A fitted model's guesses for known or invented materials (not calculations):

Q: What does ML-r2SCAN+rVV10 give for Pnma HfSi(001) on R-3c Ga2O3(01-12) (remark: this method failed a lab check)?
A: The work of separation W_sep is 2.08 J m-2.

Task: estimate the ML-r2SCAN+rVV10 result for cubic YB12(110) deposited on orthorhombic Ca3AsN(110) (remark: this method failed a lab check).
Answer: work of separation W_sep 2.11 J m-2

Task: estimate the ML-r2SCAN+rVV10 result for β-Mo2N(100) deposited on tetragonal Cu2ZnGeSe4(103) (remark: this method failed a lab check).
Answer: work of separation W_sep 1.95 J m-2

Q: What does ML-r2SCAN+rVV10 give for P-3m1 MgCl2(0001) on Cmcm TlI(111) (remark: this method failed a lab check)?
A: The work of separation W_sep is 0.19 J m-2.

Task: estimate the ML-r2SCAN+rVV10 result for Fm-3m Co2FeAl(100) on P63/mmc Hf(10-10) (remark: this method failed a lab check).
Answer: work of separation W_sep 5.20 J m-2

Task: estimate the ML-r2SCAN+rVV10 result for rock-salt LiI(100) deposited on monoclinic HfO2(111) (remark: this method failed a lab check).
Answer: work of separation W_sep 0.63 J m-2

Task: estimate the ML-r2SCAN+rVV10 result for fcc Pt(111) deposited on hexagonal Tm(10-11) (remark: this method failed a lab check).
Answer: work of separation W_sep 5.47 J m-2

Task: estimate the ML-r2SCAN+rVV10 result for cubic GaAs(110) deposited on monoclinic Co2Al9(011) (remark: this method failed a lab check).
Answer: work of separation W_sep 1.57 J m-2

Q: What does ML-r2SCAN+rVV10 give for hexagonal NbSe2(0001) deposited on orthorhombic W2C(010) (remark: this method failed a lab check)?
A: The work of separation W_sep is 2.01 J m-2.

Task: estimate the ML-r2SCAN+rVV10 result for cubic CaS(100) deposited on spinel Co3O4(100) (remark: this method failed a lab check).
Answer: work of separation W_sep 1.63 J m-2

Task: estimate the ML-r2SCAN+rVV10 result for P-3m1 Co2AlSi2(11-20) on P4mm BaTiO3(100) (remark: this method failed a lab check).
Answer: work of separation W_sep 1.44 J m-2

Q: What does ML-r2SCAN+rVV10 give for Pnma Sr3GeO(010) on Fm-3m NaF(100) (remark: this method failed a lab check)?
A: The work of separation W_sep is 0.54 J m-2.

Task: estimate the ML-r2SCAN+rVV10 result for cubic FeRh(111) deposited on hexagonal LiPd(10-11) (remark: this method failed a lab check).
Answer: work of separation W_sep 3.19 J m-2

Q: What does ML-r2SCAN+rVV10 give for NaCl-type ThGe(100) deposited on tetragonal K2MgH4(001) (remark: this method failed a lab check)?
A: The work of separation W_sep is 0.46 J m-2.

Task: estimate the ML-r2SCAN+rVV10 result for orthorhombic CaMnO3(100) deposited on rock-salt InTe(100) (remark: this method failed a lab check).
Answer: work of separation W_sep 1.26 J m-2

Task: estimate the ML-r2SCAN+rVV10 result for tetragonal Ta5Si3(110) deposited on tetragonal Ag2BaGeS4(100) (remark: this method failed a lab check).
Answer: work of separation W_sep 2.42 J m-2

Task: estimate the ML-r2SCAN+rVV10 result for I-43d Th3P4(110) on Fm-3m TaN(100) (remark: this method failed a lab check).
Answer: work of separation W_sep 1.75 J m-2

Task: estimate the ML-r2SCAN+rVV10 result for rhombohedral KLaTe2(10-14) deposited on tetragonal CuAlSe2(110) (remark: this method failed a lab check).
Answer: work of separation W_sep 0.45 J m-2

Task: estimate the ML-r2SCAN+rVV10 result for Pnma SnSe(100) on R-3 Mo3Te4(10-11) (remark: this method failed a lab check).
Answer: work of separation W_sep 0.40 J m-2

Q: What does ML-r2SCAN+rVV10 give for Heusler Co2MnSn(110) deposited on cubic AlAs(110) (remark: this method failed a lab check)?
A: The work of separation W_sep is 2.06 J m-2.

Q: What does ML-r2SCAN+rVV10 give for P-4m2 InGaP2(001) [zincblende (100)] on P42/mnm MoO2(100) (remark: this method failed a lab check)?
A: The work of separation W_sep is 0.71 J m-2.

Q: What does ML-r2SCAN+rVV10 give for orthorhombic AlInN2(010) [wurtzite (10-10)] deposited on fluorite-type NiSi2(111), lattice match 2 (remark: this method failed a lab check)?
A: The work of separation W_sep is 2.32 J m-2.

Q: What does ML-r2SCAN+rVV10 give for tetragonal Si3Ge(112) [diamond structure (110)] deposited on tetragonal BaSrTi2O6(100) [perovskite (110)] (remark: this method failed a lab check)?
A: The work of separation W_sep is 1.82 J m-2.

Task: estimate the ML-r2SCAN+rVV10 result for bcc Mo(111) deposited on c-BN(110) (remark: this method failed a lab check).
Answer: work of separation W_sep 2.09 J m-2

Q: What does ML-r2SCAN+rVV10 give for tetragonal SrTiN2(001) deposited on cubic BAs(110) (remark: this method failed a lab check)?
A: The work of separation W_sep is 0.56 J m-2.

Task: estimate the ML-r2SCAN+rVV10 result for half-Heusler HoAuSn(110) deposited on cubic InSb(110) (remark: this method failed a lab check).
Answer: work of separation W_sep 1.76 J m-2

Task: estimate the ML-r2SCAN+rVV10 result for orthorhombic RuB2(100) deposited on tetragonal Cu2WS4(001) (remark: this method failed a lab check).
Answer: work of separation W_sep 0.80 J m-2

Task: estimate the ML-r2SCAN+rVV10 result for orthorhombic PtSi(100) deposited on HfO2(010) [Pbca] (remark: this method failed a lab check).
Answer: work of separation W_sep 1.90 J m-2

Q: What does ML-r2SCAN+rVV10 give for I-4 Ni3P(110) on Fm-3m LiF(100), fit 2 (remark: this method failed a lab check)?
A: The work of separation W_sep is 0.39 J m-2.

Q: What does ML-r2SCAN+rVV10 give for tetragonal SrS2(112) deposited on orthorhombic Al2TiO5(010) (remark: this method failed a lab check)?
A: The work of separation W_sep is 0.88 J m-2.

Task: estimate the ML-r2SCAN+rVV10 result for I4/mcm W5Si3(110) on Pnma CaSnO3(010) (remark: this method failed a lab check).
Answer: work of separation W_sep 2.84 J m-2

Task: estimate the ML-r2SCAN+rVV10 result for trigonal SnSe2(0001) deposited on monoclinic AlGa3N4(010) [wurtzite (11-20)] (remark: this method failed a lab check).
Answer: work of separation W_sep 0.42 J m-2